# ML estimates (not simulated directly)

Q: What does ML-DD-RSH-CAM give for the point defect Sb_Sn in Sn2Zn2AsP3 (space group #5) (remark: further charges may be stable)?
A: The (+1/0) defect level above the top of the valence band is 1.3 eV.

Q: What does ML-r2SCAN with HSE06 band edges give for H vacancy in NaBH4 (space group P42/nmc) (remark: further charges may be stable)?
A: The (+1/0) defect level above the top of the valence band is 3.8 eV.

Task: estimate the ML-r2SCAN with HSE06 band edges result for the point defect Eu_W in WZr3N6 (space group #43) (remark: further charges may be stable).
Answer: (+1/0) defect level above the top of the valence band 0.5 eV

Q: What does ML-r2SCAN with HSE06 band edges give for the point defect P_Si in Al6ZnSiP8 (space group #44) (remark: further charges may be stable)?
A: The (+1/0) defect level above the top of the valence band is 1.8 eV.

Task: estimate the ML-r2SCAN with HSE06 band edges result for the point defect H_i in pyrite-type platinum pernitride (remark: further charges may be stable).
Answer: (+1/0) defect level above the top of the valence band 1.4 eV

Q: What does ML-HSE06 give for the point defect V_Tb in ZrTb2CaO6 (space group #146) (remark: further charges may be stable; 4f levels left out)?
A: The (+1/0) defect level above the top of the valence band is 1.1 eV.

Task: estimate the ML-r2SCAN with HSE06 band edges result for the point defect F_O in bismuth tetratitanate (space group #15) (remark: further charges may be stable).
Answer: (+1/0) defect level above the top of the valence band 3.5 eV

Q: What does ML-HSE06 give for the point defect Nb_Ca in calcium sulfide (space group #225) (remark: further charges may be stable)?
A: The (+1/0) defect level above the top of the valence band is 2.2 eV.

Q: What does ML-HSE06 give for Sn on In's site in In4C2SeS (space group C2/c) (remark: further charges may be stable)?
A: The (+1/0) defect level above the top of the valence band is 0.9 eV.

Q: What does ML-DD-RSH-CAM give for substitutional Nd on the Sn site in TiSn2O4 (space group P4_2/mbc) (remark: further charges may be stable; 4f levels left out)?
A: The (+1/0) defect level above the top of the valence band is 1.6 eV.

Task: estimate the ML-r2SCAN with HSE06 band edges result for the point defect V_O in CsK2SmP2O8 (space group #164) (remark: further charges may be stable; 4f levels left out).
Answer: (+1/0) defect level above the top of the valence band 2.5 eV

Q: What does ML-DD-RSH-CAM give for the point defect Te_As in indium arsenide (space group #186) (remark: further charges may be stable)?
A: The (+1/0) defect level above the top of the valence band is 0.6 eV.